Estimates for ideal, clean interfaces

| Compound | Theory | Remark | Work of separation [J/m²] |
|---|---|---|---|
| hexagonal InGaO3(10-10) on top of zircon-type YVO4(110) | ML-estimated r2SCAN+rVV10 | - | 1.02 |
| monoclinic XeF3(11-1) on top of loellingite FeAs2(101) | ML-estimated r2SCAN+rVV10 | - | 2.71 |
| cubic Sr3SnO(100) on top of cubic HoTl(100) | ML-estimated r2SCAN+rVV10 | - | 1.91 |
| rock salt-type TaC(001) with a Ga(010) overlayer | ML-estimated r2SCAN+rVV10 | this method has passed no lab check, and failed one on pairs that react | 1.64 |
| Ga(010) on Sr-ended SrMoO3(001) (cubic perovskite structure) | ML-estimated r2SCAN+rVV10 | this method has passed no lab check, and failed one on pairs that react | 1.1 |
| Im-3m Ta(110) on Fm-3m CdO(100) | ML-estimated r2SCAN+rVV10 | this method failed a lab check: work of separation | 3.76 |
| hexagonal Cd(10-10) on top of L10 NbIr(101) | ML-estimated r2SCAN+rVV10 | - | 2.51 |
| L12 VIr3(100) on top of orthorhombic Sc2S3(001) | ML-estimated r2SCAN+rVV10 | this method failed a lab check: work of separation | 2.03 |
| trigonal Ta2C(0001) on top of orthorhombic Zr2Se(010) | ML-estimated r2SCAN+rVV10 | - | 3.64 |
| cubic Fe(110) on top of cubic Na2S(111) | ML-estimated r2SCAN+rVV10 | this method failed a lab check: work of separation | 0.42 |
| orthorhombic MgSiN2(010) on top of orthorhombic LaAsTe(001) | ML-estimated r2SCAN+rVV10 | - | 0.93 |
| orthorhombic TiSi(210) on top of orthorhombic Mo2C(010) | ML-estimated r2SCAN+rVV10 | - | 4 |
| orthorhombic TaNi3(010) on top of cubic AlSb(110) | ML-estimated r2SCAN+rVV10 | this method failed a lab check: work of separation | 3.05 |
| hexagonal HfB2(10-11) on top of rhombohedral Ni3C(01-12) | ML-estimated r2SCAN+rVV10 | - | 4.3 |
| cubic ZrRh3(111) on top of hexagonal WC(11-20) | ML-estimated r2SCAN+rVV10 | - | 5.47 |
| orthorhombic CuTe(001) on top of cubic TaC(100) | ML-estimated r2SCAN+rVV10 | - | 0.88 |
| cubic CsF(100) on top of tetragonal PrOCl(001) | ML-estimated r2SCAN+rVV10 | - | 0.31 |
| bismite-type Bi2O3(−101) with a CoAl(110) overlayer | ML-estimated r2SCAN+rVV10 | this method failed a lab check: a work of adhesion's change between two substrates | 1.46 |
| orthorhombic LaRh(010) on top of orthorhombic RuB2(001) | ML-estimated r2SCAN+rVV10 | - | 2.9 |
| cubic TaIr3(111) on top of cubic CoSi2(110) | ML-estimated r2SCAN+rVV10 | - | 4.71 |
| TiSi2(010) [Fddd] on top of cubic TmAu(110) | ML-estimated r2SCAN+rVV10 | - | 2.52 |
| Fd-3m YRh2(110) on Pm-3m YMg(100) | ML-estimated r2SCAN+rVV10 | - | 3.82 |
| cubic TmMg(100) on top of orthorhombic HfSi(210) | ML-estimated r2SCAN+rVV10 | - | 2.65 |
| L12 VRh3(110) on top of tetragonal ZnGa2Se4(100) | ML-estimated r2SCAN+rVV10 | this method failed a lab check: work of separation | 2.02 |